# ML estimates (not calculations)

| Formula | Symmetry | Case | Theory | Surface energy γ [J/m²] |
|---|---|---|---|---|
| iron cobalt aluminum silicide (Fe2Co7Al2Si8) | I-4m2, tetragonal | (114) slab | ML-r²SCAN | 2.0 |
| S5Au2Pd | I4/mcm | (211) surface | ML-r²SCAN | 0.2 |
| intermetallic ZrTaNb3(010) surface | Cmcm, orthorhombic | - | ML-r²SCAN | 2.1 |
| HfAgIn | Cmcm | (021) surface | ML-r²SCAN | 1.3 |
| strontium vanadium oxide (Sr6VO8) | Fm-3m, cubic | (110) slab | ML-r²SCAN | 0.7 |
| As5Se2(001) surface | I4/mmm, tetragonal | - | ML-r2SCAN+D4 | 0.2 |
| LuYGaSbO7(013) surface | Imma, orthorhombic | - | ML-r²SCAN | 1.5 |
| lithium silver phosphide (Li2AgP) | F-43m, cubic | (111) slab | ML-r2SCAN+rVV10 | 0.7 |